{"compound": "La4B3NiO12", "space_group": "P2_1", "method": "ML-DFT (r2SCAN)", "electronic dielectric constant": 5.0}
{"compound": "CaSn2O5", "space_group": "C2/c", "method": "ML-hybrid DFT (HSE06)", "electronic dielectric constant": 3.6}
{"compound": "CaZn4NiF12", "space_group": "P-31m", "method": "ML-DFT (r2SCAN)", "electronic dielectric constant": 2.4}
{"compound": "Y2Bi2MoO10", "space_group": "P2_1", "method": "ML-DFT (r2SCAN)", "electronic dielectric constant": 5.5}